Surrogate-model predictions

With surrogate HSE06, we obtain for the Ag_{Ga}–Si_{Ga} pair in IGZO (InGaZnO₄) (P2/m, #10) (long-range-ordered alloy) an E_bind for E_F at the VBM (positive means attraction) of 0.08 eV. Calculations on the N_{Ge}–Y_{Ge} pair in germanium (Ge) with ML-estimated HSE06 yield an E_bind for E_F at midgap (positive means attraction) of 1.73 eV. Calculations on the Nᵢ–Naᵢ pair in o-hafnium oxide (Pca2₁, #29) with ML-HSE06 yield an E_bind for Nᵢ•• + Naᵢ• → (Nᵢ-Naᵢ)••• (positive means attraction) of -0.14 eV. Calculations on the Bi_{Si}–Mg_{Si} pair in silicon (Si) with estimated HSE06 yield an E_bind for E_F at the VBM (positive means attraction) of 0.78 eV. With ML-estimated HSE06, we obtain for the Al_{Ga}–Ga_{O} pair in β-gallium oxide (C2/m, #12) an E_bind for Al_{Ga}× + Ga_{O}′ → (Al_{Ga}-Ga_{O})′ (positive means attraction) of -0.18 eV. Calculations on Ca on Al's site next to Na on Al's site in alpha-Al2O3 (R-3c) with ML-HSE06 yield an E_bind for neutral defects (positive means attraction) of 1.27 eV. With estimated HSE06, we obtain for the Be_{Si}–Ga_{Si} pair in quartz (silica) (P3₂21, #154) an E_bind for neutral defects (positive means attraction) of 1.52 eV. With ML-HSE06, we obtain for the Zr_{In}–Nᵢ pair in indium phosphide (InP) an E_bind for neutral defects (positive means attraction) of 1.37 eV.